ML-r2SCAN+D3 gives a-As21Sb20Se59 (remark: a learned potential made the glass) a ΔE_f of -0.1 eV/atom.
ML-r²SCAN gives amorphous Ta53Si28Y19 oxynitride with 18% N (remark: a learned potential made the glass) a ΔE_f of -2.7 eV/atom.
ML-r2SCAN+D3 gives a-Ge17Sb19Te64 (remark: a learned potential made the glass) a ΔE_f of 0.0 eV/atom.
ML-r2SCAN+D3 predicts that a-As34Se51S15 (remark: a learned potential made the glass) has a ΔE_f of 0.0 eV/atom.
ML-r²SCAN gives a-(TiO2)0.508(SiO2)0.411(La2O3)0.081 (remark: a learned potential made the glass) a ΔE_f of -3.1 eV/atom.
ML-r²SCAN predicts that a-Si0.82Mg0.18O1.192N0.419 (remark: a learned potential made the glass) has a ΔE_f of -2.4 eV/atom.
ML-r²SCAN predicts that a-(SiO2)0.592(Y2O3)0.289(Ta2O5)0.12 (remark: a learned potential made the glass) has a ΔE_f of -3.3 eV/atom.
ML-r²SCAN predicts that a-(SiO2)0.588(MgO)0.342(Ta2O5)0.07 (remark: a learned potential made the glass) has a ΔE_f of -2.9 eV/atom.
ML-r2SCAN+D3 gives amorphous As36Sb20Si12Se32 (remark: a learned potential made the glass) a ΔE_f of -0.1 eV/atom.
ML-r2SCAN+D3 predicts that amorphous Si23Ge8Se69 (remark: a learned potential made the glass) has a ΔE_f of -0.3 eV/atom.
ML-r2SCAN+D3 predicts that amorphous Se45Te55 (remark: a learned potential made the glass) has a ΔE_f of 0.1 eV/atom.
ML-r²SCAN predicts that amorphous Si55Al41Sr4 oxynitride with 34% N (remark: a learned potential made the glass) has a ΔE_f of -2.3 eV/atom.
ML-r2SCAN+D3 gives a-Ga11Si7As28Te47Se7 (remark: a learned potential made the glass) a ΔE_f of 0.0 eV/atom.
ML-r2SCAN+D3 gives amorphous As17Si12Te48Se23 (remark: a learned potential made the glass) a ΔE_f of 0.0 eV/atom.
ML-r²SCAN gives amorphous Sb71Ta21Al8 oxynitride with 20% N (remark: a learned potential made the glass) a ΔE_f of -1.8 eV/atom.
ML-r²SCAN gives amorphous Y48Si41Al11 oxynitride with 37% N (remark: a learned potential made the glass) a ΔE_f of -2.6 eV/atom.